# Approximate values from a learned model for known or invented materials

intermetallic Sc$_{4}$Zn$_{2}$AgGa (space group R$\bar{3}$m) by ML-r²SCAN -> interband ε2 (0.5 eV) 22.9